# Predictions of a model fitted to DFT for materials that may not exist

compound & method & remark & result \\
\hline
a-Al$_{0.8}$Hf$_{0.2}$O$_{1.6}$/MoTe$_2$ monolayer interface & ML-r2SCAN with hybrid band edges & a learned potential made the glass; this method failed a lab check & conduction band offset (Al$_{0.8}$Hf$_{0.2}$O$_{1.6}$ relative to MoTe$_2$) 1.7 eV \\
a-Ta$_{0.7}$Al$_{0.3}$O$_{2.2}$/InGaAs$_2$ interface & ML-r2SCAN with hybrid band edges, after melting in r2SCAN & this method failed a lab check & conduction band offset (Ta$_{0.7}$Al$_{0.3}$O$_{2.2}$ relative to InGaAs$_2$) 2.3 eV \\
a-Ta$_{0.7}$Hf$_{0.3}$O$_{2.35}$/InAs interface & ML-r2SCAN with hybrid band edges & a learned potential made the glass; this method failed a lab check & conduction band offset (Ta$_{0.7}$Hf$_{0.3}$O$_{2.35}$ relative to InAs) 2.8 eV \\
a-AlHoO$_3$/4H-SiC interface & ML-r2SCAN with hybrid band edges & a learned potential made the glass; this method failed a lab check; 4f levels left out & conduction band offset (AlHoO$_3$ relative to 4H-SiC) 0.7 eV \\
amorphous Si0.6Al0.4O0.72N0.72 on Ge7Sn & ML-r2SCAN with hybrid band edges & a learned potential made the glass; this method failed a lab check & conduction band offset (Si$_{0.6}$Al$_{0.4}$O$_{0.72}$N$_{0.72}$ relative to Ge$_7$Sn) 3.4 eV \\
a-La$_{0.8}$Y$_{0.2}$O$_{1.5}$/GaN interface & ML-r2SCAN with hybrid band edges & a learned potential made the glass; this method failed a lab check & conduction band offset (La$_{0.8}$Y$_{0.2}$O$_{1.5}$ relative to GaN) 1.7 eV \\
a-Al$_{0.5}$Si$_{0.5}$O$_{1.5}$N$_{0.17}$/GaN interface & ML-r2SCAN with hybrid band edges & a learned potential made the glass; this method failed a lab check & conduction band offset (Al$_{0.5}$Si$_{0.5}$O$_{1.5}$N$_{0.17}$ relative to GaN) 3.4 eV \\
a-P$_{0.9}$Hf$_{0.1}$O$_{2.45}$/4H-SiC interface & ML-r2SCAN with hybrid band edges & a learned potential made the glass; this method failed a lab check & conduction band offset (P$_{0.9}$Hf$_{0.1}$O$_{2.45}$ relative to 4H-SiC) 4.6 eV \\